Learned estimates of DFT results (not calculations)

[ML-DFT-r2SCAN] amorphous Y91Hf9 oxide (remark: a learned potential made the glass): static dielectric constant = 18.6
[ML-DFT-r2SCAN] AlNbO3(0 1 0) surface (C2/m, No. 12), from the bulk band edges: ionization potential = 4.50 eV
[ML-r²SCAN+rVV10] Rb3Li3Gd6Bi2Se4S12 (P-1, No. 2): hole mass = 1.83 m_e
[an ML model of the study of adsorption in HSE06 (starting from r²SCAN's structures)] CaCoSn2(1 3 0) surface (Cmcm, No. 63): adsorption energy of O by HSE06 = -0.70 eV
[ML-DFT-HSE06] Cs3AlTi2O7 (C2/c, No. 15), Sr(Cs) center (remark: further charges may be stable): transition level above valence band (+1/0) = 4.63 eV
[ML-r²SCAN+rVV10 with HSE06 band edges] orthorhombic SrN6(011) on an olivine-type BeAl2O4(010) substrate: valence offset (film less substrate) = 1.33 eV
[ML-DFT-r2SCAN] K3NpO4(O2)2 (P21/c), (100) surface: surface energy = 0.24 J/m2
[ML-r²SCAN+D3] a-Te58As19Ge12Se11 (remark: a learned potential made the glass): predicted gap without tail states = 1.07 eV
[ML-r²SCAN+rVV10] La5C2Br9 (Pnma, No. 62): predicted band gap = 1.86 eV
[ML-r²SCAN+rVV10 with HSE06 band edges] β-Mo2N(101) contact to rhombohedral Fe2O3(0001) (remark: this method failed a lab check): electron barrier = 1.01 eV
[ML-DFT-r2SCAN] Ca5Te3O14 (Cmce, No. 64), at T = 300 K: isotopically pure lattice thermal conductivity = 2.42 W/(m K)
[ML-DFT-HSE06] chromium(II) fluoride (CrF2) (Pbcn, No. 60): predicted band gap = 3.96 eV